Machine-learning estimates for materials that may not exist (not simulated directly):

Nb$_{2}$CrPt$_{9}$ in P4/mmm, no. 123 / ML-r²SCAN / formation energy -0.60 eV/atom
CsRb$_{2}$YNb$_{2}$O$_{8}$ in P-3m1, no. 164 / ML-HSEsol / formation energy -2.75 eV/atom